Estimates for ideal, clean interfaces

P63/mcm Zr5Si3(10-10) on R-3c Ti2O3(01-12); ML-estimated r2SCAN+rVV10; interfacial work of separation 2.7 J m⁻²
Pm-3m LiTl(111) on Fm-3m Pt(110); ML-estimated r2SCAN+rVV10; interfacial work of separation 3.5 J m⁻²